Estimated by a model fitted to DFT

{"formula": "film of titanium nitride (001) on rock salt-structured niobium nitride (110)", "xc": "surrogate r2SCAN+rVV10", "remark": "this method has passed no lab check, and failed one on pairs that react", "work of separation [J/m²]": 2.59}
{"formula": "chromium aluminum carbide (0001) (P6₃/mmc) grown on Nb₅Te₄ (110) (I4/m)", "xc": "surrogate r2SCAN+rVV10", "work of separation [J/m²]": 2.6}
{"formula": "Fm-3m CoSi2(111) on P63mc AlN(0001)A", "xc": "surrogate r2SCAN+rVV10", "remark": "this method failed a lab check: work of separation", "work of separation [J/m²]": 3.58}
{"formula": "film of cobalt aluminide (110) on tugarinovite-structured tungsten dioxide (100)", "xc": "surrogate r2SCAN+rVV10", "remark": "this method has passed no lab check, and failed one on pairs that react", "work of separation [J/m²]": 2.18}
{"formula": "niobium-germanium (100) (Pm3̄n) grown on iron platinum (100) (P4/mmm)", "xc": "surrogate r2SCAN+rVV10", "work of separation [J/m²]": 4.48}
{"formula": "gallium(II) sulfide (0001) (P6₃/mmc) grown on barium hexafluorosilicate (112̄0) (R3̄m)", "xc": "surrogate r2SCAN+rVV10", "work of separation [J/m²]": 0.21}
{"formula": "Ca₂PI (101̄4) (R3̄m) grown on barium cerate (001) (Pnma)", "xc": "surrogate r2SCAN+rVV10", "work of separation [J/m²]": 0.89}
{"formula": "Pm-3m Pd3Sn(111) on Pm-3m MgAg(111)", "xc": "surrogate r2SCAN+rVV10", "work of separation [J/m²]": 2.44}
{"formula": "hafnium dihydride (101) (I4/mmm) grown on TaVO₅ (100) (Pnma)", "xc": "surrogate r2SCAN+rVV10", "remark": "this method failed a lab check: work of separation", "work of separation [J/m²]": 1.41}
{"formula": "P-421c Pd4Se(100) on Cmc21 Bi2SiO5(100)", "xc": "surrogate r2SCAN+rVV10", "remark": "this method failed a lab check: work of separation", "work of separation [J/m²]": 1.73}
{"formula": "PrMg (100) (Pm3̄m) grown on calcium oxide (100) (Fm3̄m)", "xc": "surrogate r2SCAN+rVV10", "remark": "this method failed a lab check: work of separation", "work of separation [J/m²]": 0.7}
{"formula": "P63/mmc Os(0001) on Pbcn V2C(111)", "xc": "surrogate r2SCAN+rVV10", "work of separation [J/m²]": 5.22}
{"formula": "tantalum diantimonide (101̄) (C2/m) grown on Mo₂GaC (0001) (P6₃/mmc)", "xc": "surrogate r2SCAN+rVV10", "work of separation [J/m²]": 2.67}
{"formula": "lanthanum oxysulfide (0001) (P3̄m1) grown on LaOS (110) (Cmce)", "xc": "surrogate r2SCAN+rVV10", "work of separation [J/m²]": 0.79}
{"formula": "barium titanate (100) (P4mm) grown on lithium chloride (100) (Fm3̄m)", "xc": "surrogate r2SCAN+rVV10", "work of separation [J/m²]": 0.49}
{"formula": "silver subfluoride (101̄0) (P3̄m1) grown on lithium fluoride (100) (Fm3̄m)", "xc": "surrogate r2SCAN+rVV10", "remark": "this method failed a lab check: work of separation", "work of separation [J/m²]": 0.37}
{"formula": "PtSn (101̄0) (P6₃/mmc) grown on barium oxide (100) (Fm3̄m)", "xc": "surrogate r2SCAN+rVV10", "remark": "this method failed a lab check: work of separation", "work of separation [J/m²]": 0.84}
{"formula": "zinc tin phosphide (100) (I4̄2d) grown on palladium(II) selenide (001) (P4₂/mbc)", "xc": "surrogate r2SCAN+rVV10", "work of separation [J/m²]": 1.09}
{"formula": "potassium tantalate (110) (Pm3̄m) grown on strontium stannate (001) (Pnma)", "xc": "surrogate r2SCAN+rVV10", "work of separation [J/m²]": 3.02}
{"formula": "Ti₂GaC (0001) (P6₃/mmc) grown on Zr₅Si₃ (0001) (P6₃/mcm)", "xc": "surrogate r2SCAN+rVV10", "work of separation [J/m²]": 4.1}
{"formula": "Fd-3m YRh2(111) on P63/mmc Ti2AlN(0001)", "xc": "surrogate r2SCAN+rVV10", "work of separation [J/m²]": 3.81}
{"formula": "tantalum dioxide (100) (P4₂/mnm) grown on molybdenum disulfide (0001) (R3m)", "xc": "surrogate r2SCAN+rVV10", "remark": "this method failed a lab check: work of separation", "work of separation [J/m²]": 0.3}
{"formula": "Nb₃Se₄ (101̄0) (P6₃/m) grown on Ca₃BiN (110) (Pm3̄m)", "xc": "surrogate r2SCAN+rVV10", "remark": "this method failed a lab check: work of separation", "work of separation [J/m²]": 0.99}
{"formula": "hafnium disilicide (010) (Cmcm) grown on germanium telluride (100) (Fm3̄m)", "xc": "surrogate r2SCAN+rVV10", "remark": "this method failed a lab check: work of separation", "work of separation [J/m²]": 1.89}
{"formula": "Zr₂Ni (110) (I4/mcm) grown on hafnium digermanide (010) (Cmcm)", "xc": "surrogate r2SCAN+rVV10", "work of separation [J/m²]": 3.76}
{"formula": "trinickel silicide (100) (Pm3̄m) grown on cesium hexachlorostannate (100) (Fm3̄m)", "xc": "surrogate r2SCAN+rVV10", "remark": "this method failed a lab check: work of separation", "work of separation [J/m²]": 0.44}
{"formula": "gallium(II) sulfide (0001) (P6₃/mmc) grown on lutetium orthovanadate (100) (I4₁/amd)", "xc": "surrogate r2SCAN+rVV10", "work of separation [J/m²]": 0.33}
{"formula": "tantalum hemicarbide (101̄0) (P3̄m1) grown on indium monotelluride (111) (Fm3̄m)", "xc": "surrogate r2SCAN+rVV10", "work of separation [J/m²]": 2.5}
{"formula": "Hf₂Ge (211) (I4/mcm) grown on HfRu (110) (Pm3̄m)", "xc": "surrogate r2SCAN+rVV10", "work of separation [J/m²]": 3.96}
{"formula": "Fm-3m SrCl2(111) on P42/n Ag4SiO4(111)", "xc": "surrogate r2SCAN+rVV10", "work of separation [J/m²]": 0.63}
{"formula": "vanadium nitride (100) (Fm3̄m) grown on sodium (110) (Im3̄m)", "xc": "surrogate r2SCAN+rVV10", "work of separation [J/m²]": 0.73}
{"formula": "LaMg₂ (111) (Fd3̄m) grown on CaSnF₆ (011̄2) (R3̄)", "xc": "surrogate r2SCAN+rVV10", "remark": "this method failed a lab check: work of separation", "work of separation [J/m²]": 3.39}